crystal & symmetry & theory & remark & result \\
\hline
Sc$_{2}$O$_{2}$S & P$\bar{3}$m1 & ML-r2SCAN+rVV10 & - & bulk modulus B 153 GPa \\
Ta2Ni on c-BN(110) & - & ML-r2SCAN with HSE06 band edges & this method failed a lab check & Schottky barrier height for electrons 3.1 eV \\